Estimates for ideal, clean interfaces

1. LuVO$_{4}$(110) (I4$_{1}$/amd) covered by Nb$_{3}$B$_{4}$(001) (Immm): ML-r2SCAN+rVV10 (remark: this method failed a lab check: work of separation) separation work 2.09 J/m^2
2. CdCl$_{2}$(0001) (R$\bar{3}$m) covered by Ta(110) (Im$\bar{3}$m): ML-r2SCAN+rVV10 (remark: this method failed a lab check: work of separation) separation work 1.53 J/m^2
3. Sn(100) bonded to N-terminated Ta$_{2}$N(0001): ML-r2SCAN+rVV10 (remark: this method has passed no lab check, and failed one on pairs that react) ideal work of separation (W$_{sep}$) 0.98 J/m^2
4. Bi(01$\bar{1}$2) (R$\bar{3}$m) covered by NbIr$_{3}$(111) (Pm$\bar{3}$m): ML-r2SCAN+rVV10 separation work 2.63 J/m^2